All values below are estimates from a machine-learned model of what the named method would give, not calculations or measurements. Some random noise has been added.

The surrogate HSE06 value of the pair binding energy for the 1NN complex of a single Mo atom replacing Si with a single Na interstitial in silicon (remark: all defects neutral) is about 1.32 eV.
The interstitial trapping energy for the defect in Ge made by adding interstitial B to the Zn3V complex (remark: all defects neutral), according to surrogate HSE06, is 3.3 eV.
As for interstitial Hf immediately neighbouring Pd at an interstitial site in SiGe (remark: all defects neutral), the defect-defect binding energy with surrogate HSE06 comes out at about 1.35 eV.
The table lists the surrogate HSE06 binding energy (drop in energy from two distant neutral defects to one neutral pair) for interstitial Sc paired with N substituting for Si at nearest-neighbour distance in silicon as 2.28 eV.
For the vacancy-dopant cluster BiTeV in Si (Fd-3m) (remark: all defects neutral), surrogate HSE06 gives the total binding energy as 4.81 eV.
Estimated interstitial trapping energy (energy before capture minus energy after, neutral charge states throughout) for the defect in germanium made by adding one Au atom in an interstitial position to the Sb2V cluster (surrogate HSE06): 3.2 eV.
When the first-neighbour pair formed by interstitial Ru and the Bi_Ge substitutional defect in SiGe is treated with surrogate HSE06, the binding energy (neutral pair relative to its separate neutral parts, positive if bound) is 0.1 eV.
The surrogate HSE06 prediction for the binding energy (cost of moving the two defects far apart, all species neutral) of In on the Si sublattice adjacent to an extra Li atom between lattice sites in Si is 1.4 eV.
As for N at an interstitial site in the first coordination shell of a substitutional Y atom in Ge, the pair binding energy (energy of the isolated neutral defects minus that of the neutral pair) with surrogate HSE06 comes out at about 2.6 eV.
If you need the pair stabilization energy (energy saved by combining two neutral defects into a neutral complex) for a single Sc interstitial and one Sr atom in place of a host Si atom side by side in silicon, surrogate HSE06 gives about 3.1 eV.
For a system consisting of a substitutional Pd atom and a single Pd atom replacing Si on neighbouring sites in Si, the surrogate HSE06 neutral-pair binding energy is 1.1 eV.
Our surrogate HSE06 estimate of the pair binding energy (neutral charge states, negative if unbound) for the nearest-neighbour configuration of an extra Cl atom between lattice sites and the Hf interstitial in germanium is 0.51 eV.
According to surrogate HSE06, the pair binding energy for substitutional Mg on the Si site and substitutional Ni in adjacent positions in the silicon lattice (remark: all defects neutral) equals 0.8 eV.
For Hf at an interstitial site bound to the SeV complex in Si (remark: all defects neutral), surrogate HSE06 gives the interstitial trapping energy as 3.2 eV.
Question: For interstitial S added to a vacancy with one Al on neighbouring lattice sites in Si, what is the trap binding energy (last interstitial only, all species neutral, positive if trapped) in surrogate HSE06? Answer: 5.1 eV.
The entry for the Si3V complex in Ge (Fd-3m) after capturing interstitial Na records the surrogate HSE06 interstitial detachment energy (cost of moving the added interstitial far from the cluster, all species neutral) as 0.8 eV.
System: a single Zr atom replacing Si paired with a single N interstitial at nearest-neighbour distance in SiGe, ordered as zinc blende (the real alloy is random); functional: surrogate HSE06; neutral complex binding energy: about 1.8 eV.
